Estimates from a network trained on simulations for possibly hypothetical materials:

strontium zinc tin oxide (SrZn2Sn3O9) in C2/m by ML-TASK → predicted E_g 2.9 eV
CeO2(111) (Fm-3m) covered by Sm2O2S(0001) (P-3m1) by ML-r2SCAN+rVV10 (remark: this method failed a lab check) → work per unit area to separate the interface into two free surfaces 2.2 J/m^2
a-Mg-La-Sr-O-N (cation ratio Mg:La:Sr = 54:36:10, N/(N+O) = 0.21) by ML-hybrid DFT (HSE06) (remark: a learned potential made the glass) → predicted gap with tail states 3.1 eV
Sr2AlGeAs in P2_1/m by ML-r2SCAN+rVV10 → formation energy from the elements -0.9 eV/atom